Predictions of a model fitted to DFT for possibly hypothetical materials (not first-principles results)

crystal; functional; remark; electron barrier [eV]
RhO₂ deposited on α-Ga₂O₃(0001); ML-r2SCAN with HSE06 band edges; this method failed a lab check; 2.85
Cu deposited on Ge(110); ML-r2SCAN with HSE06 band edges; this method failed a lab check; 0.52
ZrNi2Ga on GaP(001); ML-r2SCAN with HSE06 band edges; this method failed a lab check; 1.04
Pt₅Ga₃ deposited on c-BN(110); ML-r2SCAN with HSE06 band edges; this method failed a lab check; 2.72
Ta₅B₆ deposited on GaN(0001); ML-r2SCAN with HSE06 band edges; this method failed a lab check; 1.22
MoN deposited on AlN(000-1); ML-r2SCAN with HSE06 band edges; this method failed a lab check; 2.93
Bi deposited on InAs(110); ML-r2SCAN with HSE06 band edges; this method failed a lab check; -0.30
YIr deposited on 4H-SiC(0001); ML-r2SCAN with HSE06 band edges; this method failed a lab check; 1.34
PdSn4 on β-Ga2O3(-201); ML-r2SCAN with HSE06 band edges; this method failed a lab check; 0.63
ScB12 on β-Ga2O3(100); ML-r2SCAN with HSE06 band edges; this method failed a lab check; 0.11
Hf₂Ni deposited on O-terminated diamond(100); ML-r2SCAN with HSE06 band edges; this method failed a lab check; 2.82
ErBi deposited on CdS(000-1); ML-r2SCAN with HSE06 band edges; "this method failed a lab check; 4f levels left out"; 0.11
V3Ir on AlSb(001); ML-r2SCAN with HSE06 band edges; this method failed a lab check; 1.12
PdSn₃ deposited on Ga₂AsP(001); ML-r2SCAN with HSE06 band edges; this method failed a lab check; 1.17
TiSb₂ deposited on 3C-SiC(100); ML-r2SCAN with HSE06 band edges; this method failed a lab check; 0.29
RhSi deposited on GaAs(110); ML-r2SCAN with HSE06 band edges; this method failed a lab check; 0.67
Sc₃FeC₄ deposited on Si(110); ML-r2SCAN with HSE06 band edges; this method failed a lab check; 0.40
ScRe₂ deposited on diamond(100); ML-r2SCAN with HSE06 band edges; this method failed a lab check; 3.92
V2C on AlGaN2(10-10); ML-r2SCAN with HSE06 band edges; this method failed a lab check; 1.50
ErAu2 on Ge(110); ML-r2SCAN with HSE06 band edges; "this method failed a lab check; 4f levels left out"; 0.50
ZrNi deposited on H-terminated diamond(111); ML-r2SCAN with HSE06 band edges; this method failed a lab check; 4.06
ScGe deposited on Si(100), with Ti segregation; ML-r2SCAN with HSE06 band edges; this method failed a lab check; 0.23
HfN deposited on ZnTe(110); ML-r2SCAN with HSE06 band edges; this method failed a lab check; 1.05
Y₂Au deposited on GaN(000-1); ML-r2SCAN with HSE06 band edges; this method failed a lab check; 0.54